compound	space group	functional	DOS at the Fermi level [per eV per atom]
SrPdSnPt2	I-4m2	ML-r2SCAN+rVV10	0.43